Estimates, from a fitted model

ML-estimated electron affinity [electronvolts]:
Ge₂SiSnTe₇ | 4.7
Zn₀.₃₄Sn₁.₆₆N₂ | 4.2
AgZnCs₂C₅S₅O₅ | 2.9
HTl | 3.0
CaSr2As2 | 1.7
SnH5C4N2Cl15 | 3.9
BaCr2SnAg2S7 | 3.9
Bi₃FeTe₂BrCl₇ | 4.5